Surrogate-model predictions

| formula | method | remark | W<sub>sep</sub> [J m⁻²] |
|---|---|---|---|
| TmAu(110) covered by TaSb<sub>2</sub>(10-1) | estimated r²SCAN+rVV10 | - | 1.81 |
| La(001) bonded to Ti-terminated Ti<sub>2</sub>AlN(0001) (211 MAX type) | estimated r²SCAN+rVV10 | this method has passed no lab check, and failed one on pairs that react | 2.66 |
| R-3m LiPb(10-11) on I4/mcm Ba3SiO5(001) | estimated r²SCAN+rVV10 | this method failed a lab check: work of separation | 0.74 |
| SnO<sub>2</sub>(101) covered by Zr<sub>3</sub>O(0001) | estimated r²SCAN+rVV10 | this method failed a lab check: work of separation | 6.29 |
| BaWO<sub>4</sub>(101) covered by MgI<sub>2</sub>(0001) | estimated r²SCAN+rVV10 | - | 0.23 |
| Cu3Au(111) on TaN-ended Ta2N(−12−11) (ε-Fe2N structure) | estimated r²SCAN+rVV10 | this method has passed no lab check, and failed one on pairs that react | 3.21 |
| MgCN<sub>2</sub>(01-12) covered by c-BN(100) | estimated r²SCAN+rVV10 | - | 1.68 |
| TiC(100) covered by W<sub>2</sub>C(010) | estimated r²SCAN+rVV10 | - | 3.72 |